A fitted model's guesses (not calculations)

NaHoSiS4 (P212121, orthorhombic), T = 300 K | ML-r2SCAN+rVV10 | lattice thermal conductivity along [001]: 0.53 W m-1 K-1
DyVO3 (Pnma, orthorhombic), T = 300 K | ML-r2SCAN+U | lattice thermal conductivity along [001]: 7.0 W m-1 K-1
Zn3SeS2 (Cc, monoclinic), T = 300 K | ML-r2SCAN | lattice thermal conductivity along [001]: 18.6 W m-1 K-1
MgSnP2 (Pna21, orthorhombic), T = 300 K | ML-r2SCAN | lattice thermal conductivity along [001]: 18.6 W m-1 K-1
BiSbTe3 (P-31m, trigonal), T = 300 K | ML-r2SCAN+rVV10 | lattice thermal conductivity along [001]: 0.62 W m-1 K-1
Mg14NiPtO16 (R-3m, rhombohedral), T = 300 K | ML-r2SCAN+U | lattice thermal conductivity along [001]: 13.6 W m-1 K-1
Ba2YInS5 (Cmc21), at 300 K | ML-r2SCAN+rVV10 | lattice thermal conductivity along [001]: 1.59 W m-1 K-1
Ni4OF6 (P42/nmc, tetragonal), T = 300 K | ML-r2SCAN | lattice thermal conductivity along [001]: 9.1 W m-1 K-1